README: all listed values are machine-learned estimates of what the stated method would give and should not be cited as calculations or measurements. Some random noise has been added.

ML-predicted r2SCAN+rVV10 relaxed adhesion energy (work per area to split the interface, minimized over which surface keeps the impurity) for ruthenium diboride-structured OsB2(210) covered first with C impurities at 6.3e14 cm⁻² and then with Ir(111) (remark: this method has passed no lab check, and failed one on pairs that react): 3.12 J m⁻².
The ML-predicted r2SCAN+rVV10 functional places the interfacial work of separation (both surfaces relaxed, impurity retained by the one that binds it more strongly) for Cu(001) deposited over 4.7 atoms/nm² of C on Fe2P-structured Pd2Si(11-21) (remark: this method has passed no lab check, and failed one on pairs that react) at about 2.6 J m⁻².
The value we adopt for the ML-predicted r2SCAN+rVV10 relaxed work of separation (impurity left on the energetically preferred surface) of the NiAl(110)/HfO2(111) (baddeleyite type) junction incorporating B at a dose of 6.2e14 cm^-2 (remark: this method failed a lab check: a work of adhesion's change between two substrates) is 1.74 J m⁻².
The ML-predicted r2SCAN+rVV10 value of the work of separation (relaxed separated slabs minus the joined interface, per unit area, with the impurity on its preferred side) for a film of Co(0001) on A-type sesquioxide-structured La2O3(0001) with an amount of H equivalent to 0.43 ML at the interface (remark: this method failed a lab check: a work of adhesion's change between two substrates) is about 0.9 J m⁻².
What does ML-predicted r2SCAN+rVV10 give for the work of separation after relaxation of the TiN(001)/B-type pentoxide-structured Nb2O5(111) interface with B at 0.23 monolayer coverage (remark: this method failed a lab check: a work of adhesion's change between two substrates)? 1.4 J m⁻².
In the case of Sr(001) on rock salt-structured TiC(001) with Ti impurities at 6.2e14 cm⁻² between them (remark: this method has passed no lab check, and failed one on pairs that react), the interfacial work of separation from ML-predicted r2SCAN+rVV10 is 1.2 J m⁻².
Modelling Mo(110)/V-terminated cubic perovskite-structured SrVO3(001) with Cr at a coverage of 0.42 ML between film and substrate (remark: not checked against measurements) with ML-predicted r²SCAN, one finds that the work of separation is 2.8 J m⁻².
The predicted work of separation (relaxed separated slabs minus the joined interface, per unit area, with the impurity on its preferred side) for the NiAl(110)/FeB-structured TiB(210) boundary decorated with N at 10.2 atoms per nm² (remark: this method has passed no lab check, and failed one on pairs that react), using ML-predicted r2SCAN+rVV10, is 1.8 J m⁻².
Result for Ba(110) on N-terminated antiperovskite-structured Ti3AlN(001) with Mn at a coverage of 2.25 ML where the two meet (remark: this method has passed no lab check, and failed one on pairs that react), ML-predicted r2SCAN+rVV10 level, interfacial work of separation (both surfaces relaxed, impurity retained by the one that binds it more strongly): 2.2 J m⁻².
In this work, the work of separation for In(101) in contact with aluminium diboride-structured MgB2(10-11) across an interface containing 13.3 Cr atoms per square nanometre (remark: this method has passed no lab check, and failed one on pairs that react) at the ML-predicted r2SCAN+rVV10 level is 3.2 J m⁻².
Method: ML-predicted r2SCAN+rVV10; property: relaxed film-substrate work of separation; structure: La(111) on rock salt-structured TiN(001) with N at an areal density of 9.5 nm^-2 trapped beneath the film (remark: this method has passed no lab check, and failed one on pairs that react); value: 1.04 J m⁻².
Within the ML-predicted r²SCAN approximation, the relaxed film-substrate work of separation for the Pt(001)/ZrO2(001) (tetragonal zirconia type) interface after the addition of Mg at a dose of 1.2e15 cm^-2 (remark: not checked against measurements) takes the value 1.3 J m⁻².
This section concerns Ag(111) on molybdenum disilicide-structured WSi2(001) with O impurities at 6.1e14 cm⁻² between them (remark: not checked against measurements), whose relaxed work of separation (impurity left on the energetically preferred surface) in ML-predicted r²SCAN is 0.7 J m⁻².
The short answer is that the ML-predicted r2SCAN+rVV10 relaxed interfacial work of separation for Ca(111) deposited over 3.9e14 atoms/cm² of Cl on N-terminated ε-Fe2N-structured Ta2N(11-21) (remark: this method has passed no lab check, and failed one on pairs that react) is 1.5 J m⁻².
If you need the work of separation (relaxed separated slabs minus the joined interface, per unit area, with the impurity on its preferred side) for the Pt(111)/andalusite-structured Al2SiO5(101) junction incorporating F at a dose of 5.3e14 cm^-2 (remark: not checked against measurements), ML-predicted r²SCAN gives 1.7 J m⁻².
The relaxed work of adhesion obtained with ML-predicted r2SCAN+rVV10 for an interface holding Zr at a dose of 1.1e15 cm^-2 between Pd(111) and SiO2(101) (α-cristobalite type) (remark: this method failed a lab check: a work of adhesion's change between two substrates) is about 1.2 J m⁻².
The ML-predicted r2SCAN+rVV10 work of separation (relaxed separated slabs minus the joined interface, per unit area, with the impurity on its preferred side) for Nb(110) on HfO2(210) (polar orthorhombic hafnia type) with Cl at a coverage of 0.93 ML where the two meet (remark: this method failed a lab check: a work of adhesion's change between two substrates) is about 1.0 J m⁻².
